compound	symmetry	system	functional	remark	acceptor ionization energy (0/1-) [eV]
barium nickelate (BaNiO₃)	P6₃/mmc	N replacing O (N(O))	ML-r2SCAN with HSE06 band edges	further charges may be stable	2.53
Hg2GeS4	Pnma	interstitial Ge	ML-r2SCAN with HSE06 band edges	further charges may be stable	1.77
Be1 Cd6 Se8 Zn1	C2/c	Se vacancy defect (Vac(Se))	ML-DD-RSH-CAM	further charges may be stable	2.53
P2 Sr1	P2₁/c	Si replacing P (Si(P))	ML-hybrid DFT (HSE06)	further charges may be stable	0.72
As4 Cd1 Ge2 Mg1	I4̄	Li replacing Cd (Li(Cd))	ML-r2SCAN+rVV10 with HSE06 band edges	further charges may be stable	0.01
In1 O6 Y3	R3̄	Sb replacing O (Sb(O))	ML-r2SCAN with HSE06 band edges	further charges may be stable	3.53
CuHgSBr	Pmma	S on Br's site	ML-hybrid DFT (HSE06)	further charges may be stable	0.53
NiH₈C₄S₃N₃	Pc	interstitial S (Sᵢ)	ML-r2SCAN with HSE06 band edges	further charges may be stable	2.23
In4S3	C2/m	Ge on S's site	ML-DD-RSH-CAM	further charges may be stable	0.30
Ba3InAs3	Pnma	Mg on In's site	ML-r2SCAN+rVV10 with HSE06 band edges	further charges may be stable	0.04
K1 La1 Na1 Nb1 O5	P4/nmm	Mg replacing La (Mg(La))	ML-hybrid DFT (HSE06)	further charges may be stable	1.06
Ga1 Mg2 N4 Sb1	Pmn2₁	C replacing Sb (C(Sb))	ML-r2SCAN with HSE06 band edges	further charges may be stable	1.28
Ag2 O9 Ti4	C2/m	C replacing Ti (C(Ti))	ML-hybrid DFT (HSE06)	further charges may be stable	2.28
Ba1 Cu2 Ge1 S4	P3₁21	N replacing S (N(S))	ML-hybrid DFT (HSE06)	further charges may be stable	0.66
CuGaS2	I-42d	S on Ga's site	ML-r2SCAN+rVV10 with HSE06 band edges	further charges may be stable	0.95
scandium disilicate (Sc₂Si₂O₇)	C2/m	N replacing O (N(O))	ML-r2SCAN with HSE06 band edges	further charges may be stable	2.90
Ga7AsSe20	Cm	Ga on Se's site	ML-r2SCAN+rVV10 with HSE06 band edges	further charges may be stable	1.09
ScTa7O19	P-6c2	interstitial Sc	ML-hybrid DFT (HSE06)	further charges may be stable	4.48
Ge1 Si3	P4̄m2	In replacing Ge (In(Ge))	ML-r2SCAN with HSE06 band edges	further charges may be stable	0.04
Eu1 Mn1 P1 S3 Te1	P2₁/c	Mn vacancy defect (Vac(Mn))	ML-hybrid DFT (HSE06)	further charges may be stable	0.45
Ag1 Al1 S1 Te1	I2₁2₁2₁	Zn replacing Al (Zn(Al))	ML-hybrid DFT (HSE06)	further charges may be stable	0.20
Ga1 Mg1 P1 S1	R3m	Si replacing P (Si(P))	ML-r2SCAN+rVV10 with HSE06 band edges	further charges may be stable	0.90
As2 C10 K3 Rb5	Pnma	Al replacing C (Al(C))	ML-r2SCAN with HSE06 band edges	further charges may be stable	1.35
Zn5TeS4	I-4m2	Te on Zn's site	ML-DD-RSH-CAM	further charges may be stable	1.78
Be1 Ge1 N2	Pna2₁	Ga replacing Be (Ga(Be))	ML-DD-RSH-CAM	further charges may be stable	5.17
Ca2Al2O5	Ima2	Ge on Al's site	ML-hybrid DFT (HSE06)	further charges may be stable	3.63
alumina (Al₂O₃)	R3̄c	Mg replacing Al (Mg(Al))	ML-hybrid DFT (HSE06)	further charges may be stable	0.69
C1 N2 O1 Sr2	R3̄m	N on the O site (N(O))	ML-hybrid DFT (HSE06)	further charges may be stable	2.21
Al1 Ga1 Se6 Zn3	R3	Ni replacing Zn (Ni(Zn))	ML-hybrid DFT (HSE06)	further charges may be stable	1.79
CdIn4P4Te	R3m	P on Te's site	ML-DD-RSH-CAM	further charges may be stable	0.05
barium tellurite (BaTeO₃)	P2₁/m	N replacing Te (N(Te))	ML-r2SCAN with HSE06 band edges	further charges may be stable	1.90
Be1 Pt1 Se3	Pm	Be vacancy defect (Vac(Be))	ML-hybrid DFT (HSE06)	further charges may be stable	0.32